Predictions of a model fitted to DFT for known or invented materials (not calculations)

Calculations on Ag2Al2Te3Se in C2 with ML-r²SCAN+rVV10 yield a distance to the next valence band of 0.172 eV. With ML-r²SCAN+rVV10, we obtain for Sr6SbAs2P in P21/c a distance to the next valence band of 0.000 eV. Calculations on C18H12BrVO3 in Cmm2 with ML-r²SCAN+rVV10 yield a distance to the next valence band of 0.001 eV. Calculations on Ca3ScTa3N8 in Imm2 with ML-r2SCAN meta-GGA yield a distance to the next valence band of 0.031 eV. With ML-r2SCAN meta-GGA, we obtain for KCd2O4 in Cmmm a distance to the next valence band of 0.395 eV. Calculations on Ba4YZrB3S12 in Cmcm with ML-r2SCAN meta-GGA yield a distance to the next valence band of 0.005 eV. With ML-r²SCAN+rVV10, we obtain for C16H21ClNRu in P-1 a distance to the next valence band of 0.084 eV. Calculations on Ge2Se3O10 in I4/m with ML-r²SCAN+rVV10 yield a distance to the next valence band of 0.003 eV. Calculations on SrInH2Cl2 in P4mm with ML-r2SCAN meta-GGA yield a distance to the next valence band of 1.322 eV. With ML-r²SCAN+rVV10, we obtain for HCl phase III a distance to the next valence band of 0.045 eV. Calculations on CaAlGeN3 in P21 with ML-r²SCAN+rVV10 yield a distance to the next valence band of 0.082 eV. With ML-r²SCAN+rVV10, we obtain for C14H15FN4O4 in P-1 a distance to the next valence band of 0.043 eV.